# Output of a DFT surrogate

ML-r²SCAN+rVV10 run on cubic GaMoTe2 (F-43m) finished: V/N = 26.5 Å^3/atom
ML-r²SCAN+rVV10 run on orthorhombic Rh3Ti2P2 (Pmmn) finished: V/N = 13.9 Å^3/atom
ML-r²SCAN+U run on Ba2Ca2MgCuP4O16 (P21/m) finished: V/N = 13.1 Å^3/atom
ML-r²SCAN run on K3Li2AlGe2S8 (C2) finished: V/N = 24.8 Å^3/atom